an ML model of a dielectric-dependent hybrid + SOC gives the junction between β-AlGaO3 and β-AlGa0.75In0.25O3, pseudomorphic on β-AlIn0.5Ga0.5O3(010) (remark: this method failed a lab check) a conduction band lineup (β-AlIn0.25Ga0.75O3 measured from β-AlGaO3) of -0.43 eV. an ML model of a dielectric-dependent hybrid + SOC predicts that the junction between β-Ga1.5In0.5O3 and β-Ga1.25Al0.75O3, pseudomorphic on β-Al1.5In0.25Ga0.25O3(010) (remark: this method failed a lab check) has a conduction band lineup (β-Al0.75Ga1.25O3 measured from β-In0.5Ga1.5O3) of 1.38 eV. an ML model of a dielectric-dependent hybrid + SOC predicts that the junction between Ca0.5Sr0.5SnO3 and SrSnO3, pseudomorphic on SrZrO3(001) (remark: this method failed a lab check) has a conduction band lineup (SrSnO3 measured from Sr0.5Ca0.5SnO3) of -0.13 eV. an ML model of a dielectric-dependent hybrid + SOC gives CaHfO3/PbTi0.25Ge0.75O3 on Ba0.5Pb0.5TiO3(001) (remark: this method failed a lab check) a conduction band lineup (PbTi0.25Ge0.75O3 measured from CaHfO3) of -2.79 eV. an ML model of a dielectric-dependent hybrid + SOC predicts that K0.5Na0.5Ta0.25Nb0.75O3/PbTiO3 on SrHf0.25Ti0.75O3(001) (remark: this method failed a lab check) has a conduction band lineup (PbTiO3 measured from K0.5Na0.5Ta0.25Nb0.75O3) of 0.32 eV. an ML model of a dielectric-dependent hybrid + SOC predicts that the junction between LaScO3 and Sr0.5Ba0.5HfO3, pseudomorphic on SrHfO3(001) (remark: this method failed a lab check) has a conduction band lineup (Ba0.5Sr0.5HfO3 measured from LaScO3) of -0.60 eV. an ML model of a dielectric-dependent hybrid + SOC predicts that the junction between β-Ga1.5In0.5O3 and β-AlGaO3, pseudomorphic on β-Al0.75Ga1.25O3(001) (remark: this method failed a lab check) has a conduction band lineup (β-AlGaO3 measured from β-In0.5Ga1.5O3) of 1.38 eV. an ML model of a dielectric-dependent hybrid + SOC gives the junction between β-Al0.75In0.5Ga0.75O3 and β-Ga1.25Al0.75O3, pseudomorphic on β-Al0.5Ga1.5O3(010) (remark: this method failed a lab check) a conduction band lineup (β-Al0.75Ga1.25O3 measured from β-Al0.75In0.5Ga0.75O3) of 0.91 eV. an ML model of a dielectric-dependent hybrid + SOC predicts that the junction between Bi0.5La0.5ScO3 and CaSnO3, pseudomorphic on NaTa0.5Sb0.5O3(001) (remark: this method failed a lab check) has a conduction band lineup (CaSnO3 measured from La0.5Bi0.5ScO3) of -0.23 eV. an ML model of a dielectric-dependent hybrid + SOC gives β-In0.25Ga1.75O3/β-AlIn0.25Ga0.75O3 on β-In0.5Ga1.5O3(010) (remark: this method failed a lab check) a conduction band lineup (β-AlIn0.25Ga0.75O3 measured from β-In0.25Ga1.75O3) of 0.76 eV. an ML model of a dielectric-dependent hybrid + SOC predicts that the junction between β-Al0.75In0.5Ga0.75O3 and β-Ga1.75Al0.25O3, pseudomorphic on β-Al0.25In0.25Ga1.5O3(001) (remark: this method failed a lab check) has a conduction band lineup (β-Al0.25Ga1.75O3 measured from β-Al0.75In0.5Ga0.75O3) of 0.06 eV. an ML model of a dielectric-dependent hybrid + SOC predicts that the junction between β-Al1.25In0.25Ga0.5O3 and β-Ga1.25Al0.75O3, pseudomorphic on β-Al0.5Ga1.5O3(−201) (remark: this method failed a lab check) has a conduction band lineup (β-Al0.75Ga1.25O3 measured from β-Al1.25In0.25Ga0.5O3) of -0.18 eV.